Surrogate-model predictions

ZB GaAs, C atom occupying a Ga lattice site complexed with interstitial Cu
functional: surrogate DFT-HSE06
binding energy (positive if they attract) (between neutral defects): 1.41 eV

monoclinic HfO$_{2}$, Lu atom occupying a Hf lattice site complexed with a P atom occupying a Hf lattice site
functional: surrogate DFT-HSE06
binding energy (positive if they attract) (Lu_Hf(0) + P_Hf(+1) → Lu_Hf–P_Hf(+1)): 0.61 eV

2H-AlN, Br atom occupying a N lattice site complexed with a N self-interstitial
functional: ML-estimated DFT-HSE06
binding energy (positive if they attract) (Fermi level at the valence band's top): -2.63 eV

bixbyite In$_{2}$O$_{3}$ (Ia$\bar{3}$, No. 206), Ge atom occupying an In lattice site complexed with interstitial Co
functional: ML-estimated DFT-HSE06
binding energy (positive if they attract) (between neutral defects): -0.16 eV